All values below are estimates from a machine-learned model of what the named method would give, not calculations or measurements. Some random noise has been added.

Next is the YSi/SiGe(110) heterointerface hosting interstitial Mo (remark: an idealized interface), where ML-r2SCAN puts the segregation energy per dopant atom at -1.7 eV.
Note on C on the Si sublattice located at the Si(001)/Pt2Sn3 boundary (remark: an idealized interface): dopant segregation energy (best interface site relative to the semiconductor interior, negative if the interface is preferred) with ML-r2SCAN is about -0.6 eV.
The ML-r2SCAN data give the interface segregation energy (lowest-energy interface site minus semiconductor bulk site) for a substitutional Sb atom in the interfacial region of Ta5Si3 (relaxed from COD 1528331)/SiGe(001) (remark: an idealized interface) as -0.9 eV.
Next is the C interstitial located at the Si(110)/YB12 (relaxed from COD 2310102) boundary (remark: an idealized interface), where ML-r2SCAN puts the segregation energy (energy change on moving the dopant from inside the semiconductor to its most stable interface site) at -2.3 eV.
For the interface segregation energy (lowest-energy interface site minus semiconductor bulk site) of an extra Nb atom between lattice sites at the interface that Ge(111) forms with NiSi2 (fluorite type) (remark: an idealized interface), ML-r2SCAN yields -4.0 eV.
Result for the YPb2/SiGe(110) heterointerface hosting an extra S atom between lattice sites (remark: an idealized interface), ML-r2SCAN level, interfacial dopant segregation energy: -3.50 eV.
Within ML-r2SCAN, the interfacial segregation energy (energy at the preferred interface site, taking the semiconductor interior as zero) for one Cu atom in an interstitial position located at the Si(001)/Ti3Au boundary (remark: an idealized interface) comes to about -1.5 eV.
The ML-r2SCAN data give the dopant segregation energy (best interface site relative to the semiconductor interior, negative if the interface is preferred) for B occupying one Si site at the ZrIr3/SiGe(001) interface (remark: an idealized interface) as -1.20 eV.
For the Zr2Si/Ge(001) heterointerface hosting Sn substituting for Ge (remark: an idealized interface), the segregation energy per atom (most stable interface position minus a position inside the semiconductor) at the ML-r2SCAN level of theory is -0.34 eV.
The ML-r2SCAN data give the best-site segregation energy for the S_i defect at the interface that Si(001) forms with BaSi6 (remark: an idealized interface) as -5.5 eV.
Question: For Cl at an interstitial site at an interface site in the La/Ge(111) stack (remark: an idealized interface), what is the segregation energy per atom (most stable interface position minus a position inside the semiconductor) in ML-r2SCAN? Answer: -5.3 eV.
Within the ML-r2SCAN approximation, the energy of segregation (dopant at the optimal interface site minus dopant in the semiconductor) for substitutional Bi on the Si site at the SiGe(110) face beneath a layer of V (remark: an idealized interface) takes the value -1.00 eV.
Density functional theory with ML-r2SCAN puts the dopant segregation energy for a single Ga atom replacing Si at the interface that Si(111) forms with Ag3Sb (remark: an idealized interface) at -0.59 eV.
In ML-r2SCAN, the segregation energy associated with an interstitial Nb atom at the SiGe(001) face beneath a layer of Re (hcp) (remark: an idealized interface) is -2.0 eV.
The ML-r2SCAN prediction for the segregation energy (dopant energy at the best interface site minus that inside the semiconductor) of an interstitial Cu atom where Ti5Si3 meets Ge(110) (remark: an idealized interface) is -2.2 eV.
With the ML-r2SCAN functional, the segregation energy (energy change on moving the dopant from inside the semiconductor to its most stable interface site) for Sn at a site normally held by Si at the interface that Si(111) forms with MoNi4 (remark: an idealized interface) works out to about -0.2 eV.
